Surrogate-model predictions for known or invented materials (not simulated directly):

| formula | space group | case | functional | remark | E_vac − E_VBM [eV] |
|---|---|---|---|---|---|
| Si3SnB4O14(010) slab | Cc | from the bulk band edges | ML-DFT-r2SCAN | - | 8.82 |
| GaTaF6(100) slab | P42/mcm | from the bulk band edges | ML-DFT-HSE06 | - | 8.39 |
| dolomite-type CaSn(BO3)2(0001) slab | - | from the bulk band edges | ML-DFT-r2SCAN | - | 4.97 |
| ScAlCS | R-3m | (01-12) surface, from the bulk band edges | ML-DFT-r2SCAN | - | 4.31 |
| Na2AgAs | Cmcm | (001) surface, from the bulk band edges | ML-DFT-r2SCAN | - | 3.56 |
| Nd2HfO5(010) slab | Cmcm | from the bulk band edges | ML-DFT-HSE06 | 4f levels left out | 7.05 |
| Sb3AsS6(010) slab | Pmc21 | from the bulk band edges | ML-DFT-HSE06 | - | 6.69 |
| Mg4Bi6O13(120) slab | Amm2 | from the bulk band edges | ML-DFT-HSE06 | - | 6.11 |